A fitted model's guesses for possibly hypothetical materials (not simulated directly).

Calculations on tetragonal MgIrGa₂ [P4/mmm] with ML-r2SCAN yield a reflectivity at 650 nm of 55.3 %.
Calculations on orthorhombic Sc₃Nb₂Si₃ [Cmmm] with ML-r2SCAN yield a reflectivity at 650 nm of 50.7 %.
Calculations on hexagonal LaHf₁₁ [P6/mmm] with ML-r2SCAN yield a reflectivity at 650 nm of 57.0 %.
Calculations on cubic ScBeNi₂BIr₄ [F4̄3m] with ML-r2SCAN yield a reflectivity at 650 nm of 56.5 %.